Properties predicted by machine learning for materials that may not exist (not calculations)

According to ML-r2SCAN, Cu8 Mn1 O8 in No. 225 has an estimated electronic band gap of 0.05 eV.
According to ML-r2SCAN, C1 Co2 Si2 Zr2 in No. 12 has an estimated electronic band gap of 0.00 eV.
At the ML-r²SCAN+rVV10 level, a film of Au(100) on HoTe(100) (remark: this method failed a lab check) shows a separation work of 1.96 J m-2.
At the ML-HSE06 level, B2 Ba2 Fe1 O6 in No. 2 shows an electronic part of the relative permittivity (ε_el) of 3.28.
At the ML-r²SCAN with hybrid band edges level, a-Si0.6Hf0.4O2 deposited on Ge (remark: a learned potential made the glass; this method failed a lab check) shows a conduction-edge offset (Si0.6Hf0.4O2 minus Ge) of 3.72 eV.
At the ML-r²SCAN+rVV10 with HSE06 band edges level, R-3m RbLaO2(0001) on C2/c Gd2GeO5(20-1) (remark: 4f levels left out) shows a valence band discontinuity ΔE_v (positive if higher in RbLaO2) of 4.28 eV.
At the ML-r2SCAN level, a-Bi2O3–ZnO–SnO2 (34.2 mol% Bi2O3, 51 mol% ZnO, 14.8 mol% SnO2) (remark: a learned potential made the glass) shows a DC dielectric constant of 20.8.
At the ML-r2SCAN level, Ga1 Ti2 Zr1 in No. 10 shows an estimated electronic band gap of 0.00 eV.
According to ML-HSE06, Co3 La1 O6 in No. 63 has a ΔE_f of -1.90 eV atom⁻¹.
At the ML-r²SCAN+rVV10 level, Mg4ThS6 in Fmm2 shows an estimated electronic band gap of 2.68 eV.
According to ML-r2SCAN, a-SiO2/a-HfO2 (oxide layer: 50% Ba + 50% Be) (remark: a learned potential made the glass; this method failed a lab check; the HfO2 is largely crystalline) has a V_th shift of -0.830 V.
At the ML-r2SCAN level, the YRh–SiGe(110) interface shows an interface energy E_int of -0.22 J m-2.
According to ML-r2SCAN, Ba1 In1 Pd1 Pt1 Tl1 in No. 129 has an estimated electronic band gap of 0.00 eV.
According to ML-r2SCAN, Ga1 Pd4 Si3 Sr2 in No. 115 has an elastic shear modulus of 35.2 GPa.
According to ML-r2SCAN, a dilute Ga solute in Ni in P63/mmc has an impurity solution energy relative to its pure element of -0.96 eV.
According to ML-r²SCAN+rVV10, the (-111) surface of Cs2MgTl2ZnCl8 in P-1 has an IP of 6.51 eV.
At the ML-r²SCAN on a learned potential's paths level, Zn hopping between interstitial positions in P2 Si1 Zn1 in No. 122 (ion charge: 2, path: the easiest) shows an E_m of 0.33 eV.
According to ML-r²SCAN+rVV10 with HSE06 band edges, Rb3AuO(100)/GaSe(0001) (P6_3/mmc) has a valence band discontinuity ΔE_v (positive if higher in Rb3AuO) of 1.13 eV.
According to ML-r2SCAN, the (110) facet of Hg4 S1 Te3 in No. 121 has a work function of 5.07 eV.
At the ML-r2SCAN level, the (210) facet of Mn7 N9 W2 in No. 5 shows a work function of 4.09 eV.
At the ML-r²SCAN+rVV10 with HSE06 band edges level, a film of La2BiO2(101) on Cu2HgGeS4(001) (remark: this method failed a lab check) shows an n-SBH of 0.31 eV.
According to ML-r²SCAN with HSE06's shift, amorphous Y21Se68S11 (remark: a learned potential made the glass; this method failed a lab check) has an estimated Tauc gap of 1.69 eV.
At the ML-r²SCAN+rVV10 with HSE06 band edges level, CaMg2As2(0001)/Sb2S3(100) shows a valence band discontinuity ΔE_v (positive if higher in CaMg2As2) of 1.26 eV.
At the ML-HSE06 level, the (01-1) surface of MnFe2SeS2O9 in P-1 (from the bulk band edges) shows an IP of 6.33 eV.
At the ML-r2SCAN level, Ba2 Ir1 Mg6 Ni1 in No. 166 shows an estimated electronic band gap of 0.00 eV.
At the ML-r²SCAN+rVV10 level, a neutral vacancy on the O sublattice in O5 Ta2 in No. 62 (μ_O at the O-rich limit) shows a ΔE_f of 5.50 eV.
According to ML-r2SCAN, a-Se61Ge22Te17 (remark: a learned potential made the glass) has a DC dielectric constant of 10.5.
According to ML-r²SCAN+rVV10, the Ce(111)–TaN-ended Ta2N(10−11) interface (remark: this method failed a lab check) has an ideal work of separation (W_sep) of 3.00 J m-2.
According to ML-r2SCAN, Ga1 Mg14 Zn1 in No. 187 has an estimated electronic band gap of 0.00 eV.
According to ML-r2SCAN, the (10-10) surface of Al7C3N3 in P63mc has a surface energy σ of 1.68 J m-2.
According to ML-r²SCANh, Li3TeO5 in Imma has an electronic part of the relative permittivity (ε_el) of 3.16.
According to ML-r²SCAN+rVV10, amorphous Cr36Ga7Ge57 (remark: a learned potential made the glass) has a density of 6.37 g/cm^3.